* orthorhombic InO$_4$V, nickel at the vanadium position: ML-DFT-HSE06 (remark: further charges may be stable) charge-state transition level (+/0) referenced to the VBM 1.72 eV
* AlAs$_4$In$_3$ in P$\bar{4}$3m, calcium at the aluminum position: ML-r²SCAN+rVV10 with HSE06 band edges (remark: further charges may be stable) charge-state transition level (+/0) referenced to the VBM 0.01 eV
* O$_3$W in P31m, vanadium at the tungsten position: ML-DD-RSH-CAM (remark: further charges may be stable) charge-state transition level (+/0) referenced to the VBM 1.89 eV
* Cu$_3$PS$_4$ in P2$_1$, oxygen at the phosphorus position: ML-DFT-HSE06 (remark: further charges may be stable) charge-state transition level (+/0) referenced to the VBM 0.49 eV
* CdMg$_2$Te$_3$ in Imm2, antisite cadmium on the tellurium sublattice: ML-DD-RSH-CAM (remark: further charges may be stable) charge-state transition level (+/0) referenced to the VBM 1.80 eV
* Zn4Te3Se in Pmm2, interstitial Te: ML-DFT-HSE06 (remark: further charges may be stable) charge-state transition level (+/0) referenced to the VBM 0.24 eV
* Sr5Ga6O14 in P21/c, Li on Sr's site: ML-DD-RSH-CAM (remark: further charges may be stable) charge-state transition level (+/0) referenced to the VBM 1.52 eV
* Sr3MgO4 in Cmmm, O vacancy: ML-r²SCAN with HSE06 band edges (remark: further charges may be stable) charge-state transition level (+/0) referenced to the VBM 3.82 eV
* BaNb$_3$Rh$_3$S$_{15}$ in Pmn2$_1$, sulfur self-interstitial: ML-r²SCAN with HSE06 band edges (remark: further charges may be stable) charge-state transition level (+/0) referenced to the VBM 0.54 eV
* Ca$_2$O$_4$Os in Pbam, osmium self-interstitial: ML-DFT-HSE06 (remark: further charges may be stable) charge-state transition level (+/0) referenced to the VBM 1.24 eV
* Li$_4$NbO$_{12}$Ta$_3$ in R3, zinc at the lithium position: ML-DD-RSH-CAM (remark: further charges may be stable) charge-state transition level (+/0) referenced to the VBM 5.25 eV
* GaN in F$\bar{4}$3m, nitrogen self-interstitial: ML-DFT-HSE06 (remark: further charges may be stable) charge-state transition level (+/0) referenced to the VBM 2.13 eV
* O$_2$Sn in Pca2$_1$, oxygen self-interstitial: ML-r²SCAN with HSE06 band edges (remark: further charges may be stable) charge-state transition level (+/0) referenced to the VBM 1.19 eV
* Mg$_2$O$_4$Sn in Fd$\bar{3}$m, antisite tin on the oxygen sublattice: ML-DFT-HSE06 (remark: further charges may be stable) charge-state transition level (+/0) referenced to the VBM 3.22 eV
* MoSSe in P6$_3$mc, fluorine at the selenium position: ML-DFT-HSE06 (remark: further charges may be stable) charge-state transition level (+/0) referenced to the VBM 0.54 eV
* Cd$_2$Te$_3$Zn in Cc, cadmium self-interstitial: ML-DFT-HSE06 (remark: further charges may be stable) charge-state transition level (+/0) referenced to the VBM 1.47 eV
* SZn in P6$_3$mc, copper at the zinc position: ML-DFT-HSE06 (remark: further charges may be stable) charge-state transition level (+/0) referenced to the VBM 0.06 eV
* As$_2$Te$_3$ in P2$_1$/c, fluorine at the tellurium position: ML-DFT-HSE06 (remark: further charges may be stable) charge-state transition level (+/0) referenced to the VBM 0.61 eV
* ZnAl2O4 in Fd-3m, O vacancy: ML-DFT-HSE06 (remark: further charges may be stable) charge-state transition level (+/0) referenced to the VBM 3.23 eV
* BaLi$_3$Nb$_9$O$_{27}$Ti in P2$_1$/c, oxygen vacancy defect: ML-r²SCAN with HSE06 band edges (remark: further charges may be stable) charge-state transition level (+/0) referenced to the VBM 4.01 eV
* Hf$_2$MgO$_5$ in Cmcm, niobium at the hafnium position: ML-DFT-HSE06 (remark: further charges may be stable) charge-state transition level (+/0) referenced to the VBM 4.07 eV
* Rb$_2$Se$_2$ in P$\bar{6}$2m, arsenic at the selenium position: ML-DFT-HSE06 (remark: further charges may be stable) charge-state transition level (+/0) referenced to the VBM 0.54 eV
* Y2S3 in Ia-3, S vacancy: ML-DFT-r2SCAN (remark: further charges may be stable) charge-state transition level (+/0) referenced to the VBM 2.68 eV
* Ba$_6$O$_8$Ti in Fm$\bar{3}$m, fluorine at the oxygen position: ML-r²SCAN with HSE06 band edges (remark: further charges may be stable) charge-state transition level (+/0) referenced to the VBM 3.26 eV
* La$_2$MoO$_6$Zn in P2$_1$/c, antisite zinc on the molybdenum sublattice: ML-DFT-HSE06 (remark: further charges may be stable) charge-state transition level (+/0) referenced to the VBM 0.64 eV
* CuIn$_2$LiS$_4$ in I$\bar{4}$2m, antisite indium on the copper sublattice: ML-DFT-HSE06 (remark: further charges may be stable) charge-state transition level (+/0) referenced to the VBM 1.60 eV
* AlN in P6$_3$mc, zinc at the aluminum position: ML-DFT-r2SCAN (remark: further charges may be stable) charge-state transition level (+/0) referenced to the VBM 0.21 eV
* HgCd2S3 in Cc, Au on S's site: ML-DFT-HSE06 (remark: further charges may be stable) charge-state transition level (+/0) referenced to the VBM 1.37 eV
* IOY in Pnma, tantalum at the oxygen position: ML-DFT-HSE06 (remark: further charges may be stable) charge-state transition level (+/0) referenced to the VBM 2.45 eV
* MgSb$_4$Sn$_2$Zn in I$\bar{4}$, antimony vacancy defect: ML-r²SCAN+rVV10 with HSE06 band edges (remark: further charges may be stable) charge-state transition level (+/0) referenced to the VBM 0.05 eV
* La$_2$O$_8$S$_2$Ta$_3$ in Pnnm, carbon at the oxygen position: ML-r²SCAN with HSE06 band edges (remark: further charges may be stable) charge-state transition level (+/0) referenced to the VBM 0.36 eV
* GeHg$_2$O$_4$ in Fddd, hydrogen at the oxygen position: ML-r²SCAN+rVV10 with HSE06 band edges (remark: further charges may be stable) charge-state transition level (+/0) referenced to the VBM 2.18 eV